## Al2AsP (P-4m2), interstitial Li
an ML model of the study of a defect (r²SCAN, against HSE06's band edges) results
remark: further charges may be stable
defect's formation energy in mid-gap, under the growth that favours it: -0.05 eV

## Ga₂Mg₆Ca₃SiTe₁₄ (#194)
ML-r²SCAN+rVV10 results
hole mass: 0.94 m_e

## MoV₃Te₃ (molybdenum vanadium telluride) (#176), (123̄0) surface plane
ML-r²SCAN+rVV10 results
work function: 4.30 eV

## RuCs₂Br₅F (#107)
ML-DFT-HSE06 results
estimated band gap: 1.81 eV